Formula	Symmetry	Method	Electrical resistivity at 300 K [μΩ·cm]
Ba2GeBi5	I4mm	ML-PBEsol + spin-orbit coupling	77
Ba3Al2Cu4P3Pd9	Immm	ML-PBEsol + spin-orbit coupling	38.9
La2SmAg4Rh2	R3m	ML-DFT-r2SCAN	44.9
Y5Te2Ga3	Cmcm	ML-DFT-r2SCAN	98
Ca4Cu	Cmcm	ML-DFT-r2SCAN	17.0
Ge2VSe2O4	R3m	ML-DFT-PBEsol	57
MnSe2	Pnma	ML-DFT-PBEsol	100
HfPdSi	Pnma	ML-DFT-r2SCAN	52
Ir2ZrIn	I4/mmm	ML-DFT-r2SCAN	11.1
Rh2Pt6Cu	C2/m	ML-DFT-r2SCAN	24.4
Al3Cu6Sn5	Immm	ML-DFT-r2SCAN	13.0
Au5Pb	P6/mmm	ML-PBEsol + spin-orbit coupling	21.9
VCoC	Imm2	ML-DFT-r2SCAN	43.1
CaRh2	P63/mmc	ML-PBEsol + spin-orbit coupling	51
Gd5Sc5Cr3Pd3O2	Pm-3m	ML-DFT-PBEsol	102
Ca2Al9Ni7Pt5	Pmmm	ML-DFT-r2SCAN	16.7